Surrogate-model predictions

3C-silicon carbide, Be–Na complex (Be_i–Na_i) by surrogate HSE06 (remark: shallow levels aren't counted) -> transition level above valence band (+3/+1) 1.49 eV
monoclinic hafnium oxide (space group P21/c, no. 14), Mo–Y complex (Mo_Hf–Y_Hf) by estimated HSE06 -> binding energy (positive if they attract) (Mo_Hf(+1) + Y_Hf(-1) → Mo_Hf–Y_Hf(0)) 0.31 eV